C26H22O6S8 (space group P-1) | ML-r2SCAN+rVV10 | predicted band gap: 0.4 eV